Task: estimate the ML-r2SCAN result for the (301) surface of Ge2Pd4Au9 in P4/mbm.
Answer: work function 4.98 eV

Task: estimate the ML-r²SCAN+rVV10 result for monolayer MoTe2 on Td-WTe2.
Answer: unrelaxed work of separation 0.29 J/m²

Q: What does ML-HSE06 + spin-orbit coupling give for the Hg0.5Zn0.375Mg0.125S–Hg0.5625Zn0.25Mg0.1875S heterointerface, (001) orientation, at the in-plane lattice constant of Zn0.5625Cd0.4375Se (remark: this method failed a lab check)?
A: The hole barrier from the first layer into the second is 0.03 eV.

Q: What does ML-r²SCAN, from the Fermi surface give for ordered Sn0.6Ge0.4 in I-4?
A: The mean plasma frequency is 1.37 eV.

Q: What does ML-r²SCAN+U give for Ca2OBr2 in P2_1/c?
A: The hole mass is 5.9 m_e.

Q: What does ML-r2SCAN give for Ru3Zr2In in P4/mmm?
A: The energy of formation is -0.55 eV/atom.

Task: estimate the ML model of the study of a defect (r²SCAN, against HSE06's band edges) result for a N-for-S substitution (NS) in SrK2GeS4 in I-42m (remark: further charges may be stable).
Answer: defect's formation energy in mid-gap, under the growth that favours it 2.95 eV

Q: What does ML-r2SCAN give for PdIn on CdSe(0001)?
A: The interface energy is 0.63 J/m².

Q: What does ML-r2SCAN give for crystalline IrMn on an a-HfSiO4 substrate (remark: a learned potential made the glass)?
A: The unrelaxed work of separation is 1.38 J/m².

Task: estimate the ML-r2SCAN result for La2MnS2F4 in I4/mmm (at 300 K).
Answer: isotopically pure lattice thermal conductivity 3.2 W/(m K)

Q: What does ML-r²SCAN+rVV10 give for amorphous Al–Hf–O–N (21.7 at.% Al, 18.5 at.% Hf, 40.7 at.% O and 19.2 at.% N) (remark: a learned potential made the glass)?
A: The formation energy is -2.78 eV/atom.

Q: What does ML-r²SCAN with HSE06 band edges give for Sc5Sn3 on AlAs(110) (remark: this method failed a lab check)?
A: The electron barrier is 0.56 eV.

Q: What does an ML model of the study of adsorption in HSE06 (starting from r²SCAN's structures) give for the (10-17) surface of Th4Si3N in R-3m?
A: The adsorption energy of H by HSE06 is -0.70 eV.

Task: estimate the ML-r²SCAN+rVV10 with HSE06 band edges result for the interface between Al3Sc(111) and LaScO3(100).
Answer: electron barrier 1.80 eV

Task: estimate the ML-r2SCAN result for Sr5N2S2 in C2/m.
Answer: hole mass 2.40 m_e

Task: estimate the ML-r2SCAN result for AlBiBeAs2Se in Cm (temperature: 300).
Answer: mean lattice thermal conductivity with one isotope of each element at 300 K by the Boltzmann equation in r2SCAN 10.8 W/(m K)

Q: What does ML-r²SCAN+rVV10 give for Ca3Bi2 in P2_1/m?
A: The shear modulus is 15.2 GPa.

Q: What does ML-HSE06 give for the O self-interstitial (O_i) in ZnSiO3 in P2_1/c (remark: further charges may be stable)?
A: The transition level above valence band (+1/0) is 1.19 eV.

Q: What does ML-r²SCAN+rVV10 give for amorphous GeSbTe (atomic ratio Ge:Sb:Te = 24:53:23) (remark: a learned potential made the glass)?
A: The Young's modulus is 32.7 GPa.

Q: What does ML-r²SCAN+rVV10 give for BiLiSiTe4 in P222_1?
A: The bulk modulus is 22.5 GPa.

Task: estimate the ML-r²SCAN+U result for GaIn3Fe3MnO12 in Cmcm.
Answer: estimated band gap 1.51 eV

Q: What does ML-r²SCAN+rVV10 give for Ti2CaNa4Si10B2O30 in P-1?
A: The estimated band gap is 3.84 eV.

Q: What does ML-r²SCAN+rVV10 with HSE06 band edges give for 1L PbI2/Ta(110) (remark: this method failed a lab check)?
A: The electron barrier is 1.12 eV.

Q: What does ML-RPBE give for the (101) surface of KMn2Al in P4/mmm?
A: The adsorption energy of O by RPBE is -1.54 eV.